Estimates, from a fitted model

For each compound: ML-estimated refractive index; ML-estimated volume per atom [Å³ per atom]; ML-estimated Debye characteristic temperature [kelvin]
GaH$_{3}$O$_{3}$ (P2$_{1}$/c, monoclinic), 1.65, 7.99, 533
CaH$_{2}$SeO$_{5}$, 1.63, 11.47, 399
Al$_{0.43}$Ga$_{1.57}$O$_{3}$, 1.88, 10.18, 604
CoGd$_{2}$P$_{2}$H$_{4}$O$_{11}$, 1.72, 10.44, 435
Hf$_{7}$Ba$_{2}$O$_{16}$ (R$\bar{3}$, rhombohedral), 2.06, 13.13, 435
K$_{3}$TeHO$_{4}$, 1.64, 18.06, 247
Mg$_{5}$P$_{3}$O$_{12}$F, 1.58, 10.93, 670
SrV3O8, 2.00, 13.46, 405